{"formula": "AlIn2MgSr", "sg": "P21/c, #14", "xc": "ML-DFT (r2SCAN)", "energy of formation [eV/atom]": -0.3}
{"formula": "Co4Ti3Sc2", "sg": "P21/c, #14", "xc": "ML-DFT (r2SCAN)", "energy of formation [eV/atom]": -0.2}
{"formula": "GaZr3Sb2Se3", "sg": "P422, #89", "xc": "ML-DFT (r2SCAN)", "bulk modulus [GPa]": 95}
{"formula": "cubic KCl(110)/tetragonal Cu2CdSiTe4(110), lattice match 2", "xc": "ML-r2SCAN+rVV10 with HSE06 band edges", "valence offset (film less substrate) [eV]": -3.2}
{"formula": "cubic SrS(100)/hexagonal MoSe2(0001), lattice match 2", "xc": "ML-r2SCAN+rVV10 with HSE06 band edges", "valence offset (film less substrate) [eV]": -0.1}
{"formula": "Fm-3m Ir2P(110) on I41/amd HfSiO4(110)", "xc": "ML-r2SCAN+rVV10", "remark": "this method failed a lab check", "work of separation [J/m²]": 1.0}
{"formula": "(120)-oriented VCdKO4 surface", "sg": "Cmcm, #63", "case": "from the bulk band edges", "xc": "ML-DFT (r2SCAN)", "ionization energy [eV]": 6.7}
{"formula": "Sc3Tl2In3S12", "sg": "R3", "case": "In on Sc's site, in the growth that favours it most", "xc": "ML-r2SCAN+rVV10 with HSE06 band edges", "remark": "further charges may be stable", "formation energy with Fermi level in mid gap [eV]": 0.0}
{"formula": "non-crystalline Al2O3-In2O3-SiO2-Ga2O3 (19.8 mol% SiO2, 12.6 mol% In2O3 and 8.1 mol% Ga2O3, balance Al2O3)", "xc": "ML-DFT (r2SCAN)", "remark": "a learned potential made the glass", "static dielectric constant": 9}
{"formula": "amorphous Si0.8La0.2O1.9 on 4H-SiC", "xc": "ML-r2SCAN with hybrid band edges", "remark": "a learned potential made the glass; this method failed a lab check", "electron barrier [eV]": 2.6}
{"formula": "GaAsS4", "sg": "I-4, #82", "case": "As/S site exchange, charge: 0", "xc": "ML-DFT (r2SCAN)", "energy to exchange two nearby atoms [eV]": 3.1}
{"formula": "non-crystalline Sc0.58Si0.42O1.1N0.41", "xc": "an ML model of a learned potential", "density [g/cm³]": 3.4}